According to ML-r²SCAN, Ge₆MgRh₃Sr₆ (space group Cmcm) has a solar absorptivity of the opaque material of 49 %.
At the ML-r²SCAN level, Ba₂ScSi₂ (space group P4/mbm) shows a solar absorptivity of the opaque material of 57 %.
At the ML-r²SCAN level, Ag₄BaSb₂ (space group R3̄m) shows a solar absorptivity of the opaque material of 55 %.
At the ML-r²SCAN level, NaZn14Ag8Au (space group C2/m) shows a solar absorptivity of the opaque material of 20 %.
At the ML-r²SCAN level, Au₂HfSn₂ (space group P2₁/m) shows a solar absorptivity of the opaque material of 37 %.
At the ML-r²SCAN level, CrGa₃Ru₄ (space group I4/mmm) shows a solar absorptivity of the opaque material of 42 %.
At the ML-r²SCAN level, Cu₃SiSr₄ (space group Pmm2) shows a solar absorptivity of the opaque material of 48 %.
At the ML-r²SCAN level, AlAsGaLa₅ (space group C2/m) shows a solar absorptivity of the opaque material of 43 %.
At the ML-r²SCAN level, Co₃Pt₃Ti₂ (space group Pmmm) shows a solar absorptivity of the opaque material of 38 %.
At the ML-r²SCAN level, Al₅MnRhSr (space group Imm2) shows a solar absorptivity of the opaque material of 41 %.
According to ML-r²SCAN, Ag₃Fe₂Ga₂Mo₃Pt₂ (space group Pc) has a solar absorptivity of the opaque material of 39 %.
At the ML-r²SCAN level, CoMgNbRh (space group F4̄3m) shows a solar absorptivity of the opaque material of 45 %.
At the ML-r²SCAN level, AlAu₂CScTe (space group Pm) shows a solar absorptivity of the opaque material of 54 %.
According to ML-r²SCAN, CuNiS₂ (space group P4/nmm) has a solar absorptivity of the opaque material of 46 %.
According to ML-r²SCAN, AgYZn (space group C2/m) has a solar absorptivity of the opaque material of 34 %.
At the ML-r²SCAN level, Nb5Ru6Pd (space group Immm) shows a solar absorptivity of the opaque material of 38 %.
At the ML-r²SCAN level, Nb3WMo6 (space group P21/m) shows a solar absorptivity of the opaque material of 34 %.
According to ML-r²SCAN, Sc2Ni2In (space group Cmmm) has a solar absorptivity of the opaque material of 41 %.
According to ML-r²SCAN+rVV10, CLaPdTe₃ (space group Cmcm) has a solar absorptivity of the opaque material of 58 %.
At the ML-r²SCAN level, SiV (space group Pm3̄m) shows a solar absorptivity of the opaque material of 42 %.
At the ML-r²SCAN level, CoGe₅PtSr (space group Imm2) shows a solar absorptivity of the opaque material of 42 %.
At the ML-r²SCAN level, BaCu₁₀La₃Pd₁₀ (space group C2) shows a solar absorptivity of the opaque material of 42 %.
At the ML-r²SCAN level, MoRuSb (space group Pnma) shows a solar absorptivity of the opaque material of 43 %.
At the ML-r²SCAN level, Ge₂NdPt₂ (space group I4/mmm) shows a solar absorptivity of the opaque material of 42 %.
According to ML-r²SCAN, InNi₂Se (space group I4/mmm) has a solar absorptivity of the opaque material of 45 %.
According to ML-r²SCAN, Ag₅Ga₄Si (space group C2/m) has a solar absorptivity of the opaque material of 23 %.
According to ML-r²SCAN, Al₂Ru₅ZnZr₄ (space group P6̄2m) has a solar absorptivity of the opaque material of 43 %.
According to ML-r²SCAN+rVV10, Bi₅In₆LiSn₁₂Y (space group Amm2) has a solar absorptivity of the opaque material of 25 %.
According to ML-r²SCAN, La2MgIn (space group P4/mmm) has a solar absorptivity of the opaque material of 41 %.
At the ML-r²SCAN+rVV10 level, La2SrPt (space group Cmmm) shows a solar absorptivity of the opaque material of 40 %.
At the ML-r²SCAN level, PuRh2Cu (space group R-3m) shows a solar absorptivity of the opaque material of 37 %.
According to ML-r²SCAN+rVV10, CaIn₂Sb₂ (space group P6₃/mmc) has a solar absorptivity of the opaque material of 58 %.